Estimated by a model fitted to DFT

- HfO2 (space group P21/c), +3 state of mobile interstitial In, monoclinic: ML-predicted HSE06 activation energy for migration 2.37 eV
- α-quartz SiO2, single P atom replacing Si with one Sr atom in place of a host Si atom as its nearest neighbour: ML-predicted HSE06 reaction energy gain for P_Si(+1) + Sr_Si(-2) → P_Si–Sr_Si(-1) 2.58 eV
- 4H-SiC (space group P63mc), substitutional S on the Si site directly beside an interstitial Ni atom: ML-estimated HSE06 reaction energy gain for S_Si(+2) + Ni_i(0) → S_Si–Ni_i(+2) 0.35 eV
- beta-Si3N4, complex of C in place of one Si atom and Mg substituting for Si: estimated HSE06 reaction energy gain for C_Si(0) + Mg_Si(-1) → C_Si–Mg_Si(-1) 1.2 eV
- diamond cubic Si (space group Fd-3m), interstitial Fe next to interstitial vanadium (V, which isn't a vacancy): ML-predicted HSE06 binding energy for neutral defects (positive = bound) 0.74 eV
- anatase TiO2, C substituting for O and one Y atom in place of a host Ti atom side by side: ML-HSE06 stabilization energy of the pair in C_O(-1) + Y_Ti(-1) → C_O–Y_Ti(-2) -0.34 eV
- Hf0.5Zr0.5O2 in hafnia's polar orthorhombic form, with Hf and Zr in alternate (001) planes, nearest-neighbor pair of tungsten at a hafnium site and substitutional aluminum on the hafnium sublattice: ML-estimated HSE06 binding energy with the Fermi level at the host's own trapped hole's level 0.2 eV
- hexagonal La2O3, Ag on La's site next to Te on O's site: ML-estimated HSE06 association energy for Ag_La(-2) + Te_O(0) → Ag_La–Te_O(-2) 1.33 eV
- wurtzite GaN (space group P63mc), interstitial N as a nearest neighbour of one Ga atom in place of a host N atom: ML-HSE06 association energy for Ga_N(-1) + N_i(0) → Ga_N–N_i(-1) 1.76 eV
- Ge, Pd_Ge with a neighbouring V_Ge in the 0 charge state, diamond-cubic: surrogate r2SCAN rate-limiting migration barrier 0.94 eV
- Al2O3 (space group C2/m), interstitial cobalt diffusion, θ-phase, charge +2: ML-estimated HSE06 migration barrier 0.41 eV
- m-ZrO2, first-neighbour pair formed by interstitial O and Ca at a site normally held by Zr: estimated HSE06 binding energy (positive if they attract) (Ca_Zr(0) + O_i(+1) → Ca_Zr–O_i(+1)) 1.29 eV
- ZB GaAs, substitutional Li on the Ga site in the first coordination shell of the As monovacancy: ML-HSE06 binding energy (positive if they attract) (between neutral defects) 2.21 eV
- GeO2 (space group P3121), mobile interstitial Co with charge 0, α-quartz: ML-estimated r2SCAN diffusion barrier 0.38 eV
- Si2N2O (space group Cmc21), Sr_Si-Ta_Si pair: ML-HSE06 pair binding energy at total charge +2 0.33 eV
- beta-Ga2O3 (space group C2/m), nearest-neighbor pair of a Li interstitial and P on the O site: ML-estimated HSE06 binding energy (positive if they attract) (between neutral defects) 2.14 eV